Crystal	Functional	Remark	Work of interfacial separation [J/m2]
PtCoO2(01-12)/potassium cuprate(III) (010) interface	ML-r2SCAN+rVV10	this method failed a lab check	0.4
F-43m TiPtGe(110) on P2/c YTaO4(001)	ML-r2SCAN+rVV10	this method failed a lab check	1.6